Learned estimates of DFT results for possibly hypothetical materials.

Within ML-r2SCAN+rVV10 with HSE06 band edges, the hexagonal V2AlC(0001)/rhombohedral KLaO2(0001) interface (remark: this method failed a lab check) is found to have an electron Schottky barrier of 4.38 eV.